Values estimated by a neural network (not simulated directly).

formula & symmetry & method & remark & κ$_{ph}$,min [W/m·K] \\
\hline
CaHf$_{6}$VO$_{8}$ & P4/mmm, tetragonal & ML-r²SCAN+U & probably metallic, and in good metals electrons carry most of the heat & 1.25 \\
CaRu$_{2}$Ga$_{2}$C & P4/mmm, tetragonal & ML-r2SCAN meta-GGA & probably metallic, and in good metals electrons carry most of the heat & 1.22 \\
BaCa$_{2}$Ni$_{3}$ & P4/mmm, tetragonal & ML-r2SCAN meta-GGA & probably metallic, and in good metals electrons carry most of the heat & 0.514 \\
La$_{3}$V$_{3}$Ni$_{3}$C$_{2}$Se$_{6}$ & Pnnm, orthorhombic & ML-r2SCAN meta-GGA & probably metallic, and in good metals electrons carry most of the heat & 0.85 \\